amorphous Zr45Ti31Si24 oxide by ML-r2SCAN+rVV10 (remark: a learned potential made the glass) => dens. 4.21 g/cc
amorphous Ti52Zr21Ga27 by ML-DFT-r2SCAN (remark: a learned potential made the glass) => dens. 5.64 g/cc
amorphous P28Te47Se25 by ML-r2SCAN+rVV10 (remark: a learned potential made the glass) => dens. 4.70 g/cc
amorphous Mo38B25Fe26W11 by ML-DFT-r2SCAN (remark: a learned potential made the glass) => dens. 9.98 g/cc
amorphous FePbSi (atomic ratio Fe:Pb:Si = 76:15:9) by ML-DFT-r2SCAN (remark: a learned potential made the glass) => dens. 8.23 g/cc
amorphous Zr57Mo28Ge15 oxide by ML-r2SCAN+rVV10 (remark: a learned potential made the glass) => dens. 5.22 g/cc
amorphous Ta–Bi–Zr–O (21.2 at.% Ta, 5.5 at.% Bi, 4 at.% Zr and 69.3 at.% O) by ML-r2SCAN+rVV10 (remark: a learned potential made the glass) => dens. 7.66 g/cc
amorphous FeSiP (atomic ratio Fe:Si:P = 50:23:27) by ML-DFT-r2SCAN (remark: a learned potential made the glass) => dens. 5.98 g/cc
amorphous Zr36La29Hf18Ti17 oxide by ML-r2SCAN+rVV10 (remark: a learned potential made the glass) => dens. 6.20 g/cc
amorphous Hf–Si–Bi–O–N (24.4 at.% Hf, 12.4 at.% Si, 1.9 at.% Bi, 30.6 at.% O and 30.6 at.% N) by ML-r2SCAN+rVV10 (remark: a learned potential made the glass) => dens. 7.90 g/cc
amorphous Ge–W–Ti–Bi–O (16.3 at.% Ge, 8.6 at.% W, 4 at.% Ti, 1.8 at.% Bi and 69.2 at.% O) by ML-r2SCAN+rVV10 (remark: a learned potential made the glass) => dens. 4.54 g/cc
amorphous GeSiSe (atomic ratio Ge:Si:Se = 15:10:75) by ML-r2SCAN+rVV10 (remark: a learned potential made the glass) => dens. 3.87 g/cc
amorphous Ge39S14As11Te36 by ML-r2SCAN+rVV10 (remark: a learned potential made the glass) => dens. 4.93 g/cc
amorphous TaGeAs (atomic ratio Ta:Ge:As = 47:26:27) by ML-r2SCAN+rVV10 (remark: a learned potential made the glass) => dens. 11.11 g/cc
amorphous Hf–Si–La–O (26.5 at.% Hf, 5.7 at.% Si, 1.3 at.% La and 66.4 at.% O) by ML-r2SCAN+rVV10 (remark: a learned potential made the glass) => dens. 8.12 g/cc
amorphous Hf–Al–Ti–O (21.2 at.% Hf, 11.6 at.% Al, 2.5 at.% Ti and 64.7 at.% O) by ML-r2SCAN+rVV10 (remark: a learned potential made the glass) => dens. 7.47 g/cc